Machine-learning estimates, not calculations

Task: estimate the ML-predicted HSE06 result for Cl on the N sublattice as a nearest neighbour of a single Mo atom replacing Ga in wurtzite GaN.
Answer: reaction energy gain for Cl_N(+2) + Mo_Ga(0) + e⁻ → Cl_N–Mo_Ga(+1) 0.88 eV

Q: What does ML-estimated HSE06 give for the Cd_C-N_i pair in 4H-SiC (remark: shallow levels aren't counted)?
A: The (-1/-2) level measured from the valence band maximum is 2.9 eV.

Task: estimate the surrogate HSE06 result for a single Hf vacancy as a nearest neighbour of a single Br atom replacing O in monoclinic HfO2 (space group P21/c).
Answer: pair binding energy for a Fermi level at the conduction band's bottom 2.39 eV

Task: estimate the estimated HSE06 result for the As_Si-Cu_i complex in diamond cubic Si (space group Fd-3m).
Answer: charge-neutral pair binding energy 0.43 eV

Task: estimate the ML-predicted HSE06 result for the Ga_Si-N_O pair in HfSiO4 (space group I41/amd).
Answer: energy gain upon Ga_Si(-1) + N_O(+4) → Ga_Si–N_O(+3) 2.93 eV

Q: What does ML-predicted HSE06 give for Cu on Si's site next to Sb on Si's site in α-quartz SiO2?
A: The complex binding energy, Cu_Si(0) + Sb_Si(+1) → Cu_Si–Sb_Si(+1) is 0.67 eV.

Task: estimate the surrogate HSE06 result for the nearest-neighbour configuration of Mg occupying one Zn site and As substituting for Ga in InGaZnO4 (space group P2/m) (an ordered alloy) (remark: shallow levels aren't counted).
Answer: +2/0 charge-state transition energy above the VBM 2.69 eV

Task: estimate the estimated HSE06 result for the first-neighbour pair formed by the Co interstitial and the W-on-Al substitution in sapphire (Al2O3).
Answer: stabilization energy of the pair in W_Al(-1) + Co_i(+1) → W_Al–Co_i(0) 1.74 eV